Estimates for ideal, clean interfaces

YGe(111) on a CuAl2(101) substrate / ML-estimated r2SCAN+rVV10 / work of separation: 2.08 J/m²
Zn(10-10) on a ZrNi3(10-11) substrate / ML-estimated r2SCAN+rVV10 / work of separation: 3.7 J/m²
Ta3Al2C(100) on a ScNi2(110) substrate / ML-estimated r2SCAN+rVV10 / work of separation: 4.44 J/m²
Ti2Se(010) on a TmTl(110) substrate / ML-estimated r2SCAN+rVV10 / work of separation: 2.34 J/m²
Tl(0001) on ScB2(10−11) (aluminium diboride structure) / ML-estimated r2SCAN+rVV10 (remark: this method has passed no lab check, and failed one on pairs that react) / work of separation: 1.45 J/m²
Pbcn V2C(111) on I4/mmm NbPd3(101) / ML-estimated r2SCAN+rVV10 / work of separation: 5.25 J/m²
Gd3BiO3(20-1) on a CdCl2(0001) substrate / ML-estimated r2SCAN+rVV10 / work of separation: 1.11 J/m²
K3OI(100) on a CsPbCl3(100) substrate / ML-estimated r2SCAN+rVV10 / work of separation: 1.19 J/m²
CoGa(111) on a Ba2HfS4(001) substrate / ML-estimated r2SCAN+rVV10 (remark: this method failed a lab check: work of separation) / work of separation: 1.31 J/m²
Cr(110) on a SnO2(101) substrate / ML-estimated r2SCAN+rVV10 (remark: this method failed a lab check: work of separation) / work of separation: 4.2 J/m²
Pm-3m PrMg(100) on F-43m VFeSb(100) / ML-estimated r2SCAN+rVV10 (remark: this method failed a lab check: work of separation) / work of separation: 2.76 J/m²
P4/mmm NbIr(101) on Pm-3m BaSnO3(100) / ML-estimated r2SCAN+rVV10 (remark: this method failed a lab check: work of separation) / work of separation: 3.02 J/m²
V3Si(110) on a TaC(100) substrate / ML-estimated r2SCAN+rVV10 / work of separation: 3.67 J/m²
MgPd(111) on a PdHg(110) substrate / ML-estimated r2SCAN+rVV10 / work of separation: 2.41 J/m²
Pm-3m VIr3(100) on Cmcm ZrSi2(001) / ML-estimated r2SCAN+rVV10 / work of separation: 4.82 J/m²
Sb(0001) deposited on V2C(111) (ζ-Fe2N type) / ML-estimated r2SCAN+rVV10 (remark: this method has passed no lab check, and failed one on pairs that react) / work of separation: 1.9 J/m²
ZrNi3(0001) on a Cu2HgSiTe4(110) substrate / ML-estimated r2SCAN+rVV10 (remark: this method failed a lab check: work of separation) / work of separation: 2.24 J/m²
P63/mmc Ti2GaN(0001) on P-3m1 ZrS2(0001) / ML-estimated r2SCAN+rVV10 (remark: this method failed a lab check: work of separation) / work of separation: 2.68 J/m²
Fe(111) on a Cu3Al(021) substrate / ML-estimated r2SCAN+rVV10 / work of separation: 3.41 J/m²
IrO2(110) on a TiSi2(010) (Fddd) substrate / ML-estimated r2SCAN+rVV10 / work of separation: 3.59 J/m²
Ir(111) deposited on YAlO3(001) (orthorhombic perovskite type) / ML-estimated r2SCAN+rVV10 (remark: this method failed a lab check: a work of adhesion's change between two substrates) / work of separation: 1.59 J/m²
Ir3Si4(100) on an IrGe(001) substrate / ML-estimated r2SCAN+rVV10 / work of separation: 4.04 J/m²
Ni3S2(21-31) on a Ta2Si(101) substrate / ML-estimated r2SCAN+rVV10 / work of separation: 2.96 J/m²
P6/mmm BaAg5(10-10) on P-3m1 PtTe2(0001) / ML-estimated r2SCAN+rVV10 / work of separation: 1.13 J/m²
TaSb2(001) on a Ti3Al(0001) substrate / ML-estimated r2SCAN+rVV10 / work of separation: 3.57 J/m²
MnPt(110) on a NbSi2(0001) substrate / ML-estimated r2SCAN+rVV10 / work of separation: 3.72 J/m²
P63/mmc Hf2S(0001) on I4/mcm TiSb2(101) / ML-estimated r2SCAN+rVV10 / work of separation: 3.06 J/m²
YPd3(111) on an Ag(110) substrate / ML-estimated r2SCAN+rVV10 / work of separation: 2.35 J/m²
LaZn(110) on a PdHg(111) substrate / ML-estimated r2SCAN+rVV10 / work of separation: 2.75 J/m²
Cu3Al(100) on a HfB12(111) substrate / ML-estimated r2SCAN+rVV10 / work of separation: 4.08 J/m²
I4/mmm WSi2(101) on I4/mmm BaO2(110) / ML-estimated r2SCAN+rVV10 (remark: this method failed a lab check: work of separation) / work of separation: 3.03 J/m²
PtCoO2(0001) on a Nb3Sn(110) substrate / ML-estimated r2SCAN+rVV10 / work of separation: 6.91 J/m²